Estimates, from a fitted model

For each compound: ML-estimated band-gap energy [electron volts]; ML-estimated Debye temperature θ_D [kelvin]; ML-estimated bulk modulus B [GPa]; ML-estimated high-frequency dielectric constant; ML-estimated thermal conductivity [W/(m K)]
Y3Ti3O10F is 3.51, 580, 190, 4.89, 1.98
Ag8ZrSe6 is 0.83, 160, 54, 9.4, 0.270
Mg0.97Na0.03O is 7.75, 920, 160, 2.93, 26.1
K2Zn0.9Cd0.1S2 is 3.65, 240, 28, 3.57, 1.36
Sr0.01Ca0.99F2 (#225) is 11.28, 510, 80, 2.05, 8.5
AuBaKS3 is 2.09, 180, 27, 5.0, 0.85
Er2Sn4CN6 is 1.60, 320, 80, 7.4, 3.05
Na9Tl3Te2PbO11 is 2.76, 240, 35, 3.84, 0.91
Rb0.2Li0.8SbO3 is 4.04, 450, 90, 3.14, 3.67
Rb6AlAs3 is 0.84, 150, 20, 5.8, 0.60
CuIn3P2Se2 is 0.95, 250, 61, 8.8, 4.84
Lu2ZnSe4 (#227) is 1.80, 220, 66, 6.2, 2.14
K5Pd2AsF14 is 2.88, 260, 30, 2.07, 1.05
Zn0.6S0.85Ga0.15P0.4 is 2.26, 330, 60, 6.9, 2.21
Al4GeSe7 is 2.90, 250, 32, 5.9, 1.26
Cu0.32Bi2Se0.04S2.96 is 0.77, 190, 46, 13.5, 0.68
MoSnI (#216) is 0.57, 190, 47, 12.1, 1.89
Zn0.97Ga0.1P0.03Se0.9 is 2.24, 270, 62, 6.3, 4.07
LaHg3I9 is 2.48, 99, 14, 5.2, 0.322
LaNdAu5F21 is 3.41, 160, 24, 2.46, 1.07
RbGd0.95Ho0.05CdTe3 is 1.99, 140, 21, 6.6, 0.74
KCd4Ga5S12 is 2.94, 240, 38, 4.99, 1.67
Cs2GeAs2 is 1.30, 140, 17, 6.0, 0.98
Fe0.1683Al0.0017ZrSe2 is 0.44, 230, 50, 11.8, 2.06